1. Sr2Al2Pt2P3 [Cm]: ML-DFT-r2SCAN σ_abs/V for a small spherical nanoparticle in water at λ = 700–1350 nm 7.24 μm²/μm³
2. Mn3AuN [Pm-3m]: ML-DFT-r2SCAN σ_abs/V for a small spherical nanoparticle in water at λ = 700–1350 nm 5.50 μm²/μm³
3. Sc2MnSi2Ru5 [R-3]: ML-DFT-r2SCAN σ_abs/V for a small spherical nanoparticle in water at λ = 700–1350 nm 4.45 μm²/μm³
4. Ta2GeSi3 [C2221]: ML-DFT-r2SCAN σ_abs/V for a small spherical nanoparticle in water at λ = 700–1350 nm 5.54 μm²/μm³
5. Sc3CoPd2Ag3 [P-62m]: ML-DFT-r2SCAN σ_abs/V for a small spherical nanoparticle in water at λ = 700–1350 nm 5.81 μm²/μm³
6. Mg4Os2Ga5 [P2/m]: ML-DFT-r2SCAN σ_abs/V for a small spherical nanoparticle in water at λ = 700–1350 nm 3.80 μm²/μm³
7. Lu4RhGe [F-43m]: ML-DFT-r2SCAN σ_abs/V for a small spherical nanoparticle in water at λ = 700–1350 nm 5.14 μm²/μm³
8. Mg9Sc4Zn9Ag [P-42m]: ML-DFT-r2SCAN σ_abs/V for a small spherical nanoparticle in water at λ = 700–1350 nm 4.35 μm²/μm³
9. Hf6FeNi6Sn3 [R-3m]: ML-DFT-r2SCAN σ_abs/V for a small spherical nanoparticle in water at λ = 700–1350 nm 5.14 μm²/μm³
10. HgCo2P2 [I4/mmm]: ML-DFT-r2SCAN σ_abs/V for a small spherical nanoparticle in water at λ = 700–1350 nm 6.24 μm²/μm³
11. BaSrMg12Ti3Au17 [Pm]: ML-DFT-r2SCAN σ_abs/V for a small spherical nanoparticle in water at λ = 700–1350 nm 3.75 μm²/μm³
12. Al2Tc2NiSn2Pd [R-3m]: ML-DFT-r2SCAN σ_abs/V for a small spherical nanoparticle in water at λ = 700–1350 nm 5.99 μm²/μm³